Approximate values from a learned model for known or invented materials (not calculations)

## amorphous Zr35Y16Cd38Cu11
ML-r²SCAN results
remark: a learned potential made the glass
energy of formation ΔEf: 0.0 eV/atom